The numbers that follow are not calculations or measurements: all are machine-learned estimates of what the specified method would give. Some random noise has been added.

Turning to the interface between Pb (001) and NiSi (011) containing an amount of chlorine equivalent to 1.31 ML (remark: this method has passed no lab check, and failed one on pairs that react), the ML-predicted r2SCAN+rVV10 relaxed work of separation amounts to 0.70 J/m2.
Using ML-predicted r2SCAN+rVV10, we find that the film-substrate work of separation (including relaxation, with the impurity remaining on the surface where it is more stable) for Sb (0001) bonded to W₂C (111) with hydrogen at an areal density of 12.2 nm^-2 in between (remark: this method has passed no lab check, and failed one on pairs that react) is 0.39 J/m2.
Result for Al (001) on LaScO₃ (100) with 4.4 atoms of phosphorus per square nanometre trapped beneath the film (remark: not checked against measurements), ML-predicted r2SCAN meta-GGA level, relaxed separation energy per unit area: 1.0 J/m2.
For the relaxed separation work of CaF₂ (111) coated with Ti (0001), with a sheet density of 6.7e14 carbon atoms per cm² at the boundary (remark: not checked against measurements), ML-predicted r2SCAN meta-GGA yields 1.11 J/m2.
Next is TiN (001) on rutile-structured TiO₂ (100) with hydrogen at an areal density of 13.6 nm^-2 trapped beneath the film (remark: not checked against measurements), where ML-predicted r2SCAN meta-GGA puts the relaxed work of separation at 0.0 J/m2.
The ML-predicted r2SCAN+rVV10 data give the relaxed separation work for a layer of Sb (0001) on a substrate of TaSi₂ (101̄1) with oxygen impurities at 1.3e15 cm⁻² sandwiched between them (remark: this method has passed no lab check, and failed one on pairs that react) as 0.3 J/m2.
The ML-predicted r2SCAN+rVV10 value of the interfacial work of separation (both surfaces relaxed, impurity retained by the one that binds it more strongly) for Bi (0001) on NiSi (011) with 9.8e14 atoms/cm² of titanium between them (remark: this method has passed no lab check, and failed one on pairs that react) is 2.06 J/m2.
Checked the ML-predicted r2SCAN+rVV10 interfacial work of separation for Ce (111) in contact with ZrC (001) across an interface containing 2.7e14 atoms/cm² of boron (remark: this method has passed no lab check, and failed one on pairs that react) and got 2.7 J/m2.
Going by ML-predicted r2SCAN+rVV10, the relaxed work of adhesion for the In (101)/tetragonal zirconia-structured HfO₂ (101) junction incorporating an amount of oxygen equivalent to 0.92 ML (remark: this method failed a lab check: a work of adhesion's change between two substrates) should be 1.30 J/m2.
Result for the Re (0001)/Mo₂C (111) stack with 6.1 atoms/nm² of hydrogen between the layers (remark: not checked against measurements), ML-predicted r2SCAN meta-GGA level, impurity-modified work of separation: 3.1 J/m2.
For a system consisting of Sn (100) in contact with NbN (001) across an interface containing 1.2e15 fluorine atoms per square centimetre (remark: not checked against measurements), the ML-predicted r2SCAN meta-GGA separation energy per unit area (after relaxation, impurity kept on the side that minimizes the energy) is 0.2 J/m2.
For reference, the ML-predicted r2SCAN+rVV10 relaxed adhesion energy (work per area to split the interface, minimized over which surface keeps the impurity) for the Li (110)/α-silicon nitride-structured Si₃N₄ (0001) junction incorporating 3.9 atoms of zirconium per square nanometre (remark: this method failed its lab check) is 2.3 J/m2.
Applied to In (101) in contact with LiF (110) across an interface containing nitrogen at 3.7 atoms per nm² (remark: not checked against measurements), ML-predicted r2SCAN meta-GGA gives the work of adhesion (energy per area to part the interface into relaxed surfaces, leaving the impurity where the energy is lower) as 0.4 J/m2.
The ML-predicted r2SCAN+rVV10 number for the relaxed interfacial work of separation of In (101) on Al-terminated Ta₂AlC (0001) with carbon impurities at 7.2e14 cm⁻² trapped beneath the film (remark: this method has passed no lab check, and failed one on pairs that react) is about 1.03 J/m2.
The table lists the ML-predicted r2SCAN+rVV10 relaxed work of separation for a film of Ag (111) on Ti₂N (101) with an amount of carbon equivalent to 0.60 ML at the interface (remark: this method has passed no lab check, and failed one on pairs that react) as 1.94 J/m2.
The ML-predicted r2SCAN+rVV10 value of the relaxed interfacial work of separation for In (101) deposited over 11.5 atoms of nitrogen per square nanometre on MoN (0001) (remark: this method has passed no lab check, and failed one on pairs that react) is about 0.6 J/m2.
If ML-predicted r2SCAN meta-GGA is used for the Cd (0001)/tetragonal zirconia-structured ZrO₂ (101) junction incorporating 9.9 atoms of nitrogen per square nanometre (remark: not checked against measurements), the resulting work of separation (relaxed, with the impurity staying on whichever surface gives the lower energy) is about 0.1 J/m2.
